Estimates, from a fitted model

Columns: ML-estimated volume resistivity [microhm-centimetres]; ML-estimated average volume per atom [Å³]
Ca$_5$MnSn$_3$ | 165 28.7
TmCo2B2Al | 45.1 11.79
KRu$_2$O$_6$ | 279 14.35
NTa$_2$V | 33.0 13.34
AlNi$_2$P$_2$ | 34.8 13.00
CeCuSn$_3$ | 51 24.0
NiMoAs$_2$ | 143 15.03
CuCo$_2$Se$_4$ | 272 17.50